Machine-learning estimates for known or invented materials (not calculations).

| Compound | Space group | Theory | Result |
|---|---|---|---|
| ytterbium copper antimonide YbCu4Sb2 | R-3m | ML-DFT-r2SCAN | best-axis ρλ 18 ×10⁻¹⁶ Ω m² |
| Ni-Au compound NiAu2 | Pnma | ML-DFT-r2SCAN | C_abs/V of a small sphere in water (700–1350 nm) 4.2 μm²/μm³ |
| ordered Ba0.5Sr0.5Si0.5Ge0.5Te3 | P1 | ML-DFT-HSE06 | estimated energy gap including spin-orbit interaction 0.9 eV |
| C8H8Cl2O6 | P2_1/c | ML-r²SCAN+rVV10 | atomization energy per atom 4.7 eV/atom |
| titanium molybdenum sulfide TiMo4S4 | R-3m | ML-DFT-r2SCAN | atomization energy per atom 5.0 eV/atom |
| palladium aluminum sulfide PdAl2S4 | P4/nnc | ML-r²SCAN shifted to the HSE06 gap | long-wavelength refractive index 2.4 |
| zirconium calcium nitride Zr8Ca2N | P-3m1 | ML-DFT-r2SCAN | figure of merit ρ0λ 28 ×10⁻¹⁶ Ω m² |
| C4H4AgSe4N2NbO | Cmce | ML-r²SCAN+rVV10 | K 17 GPa |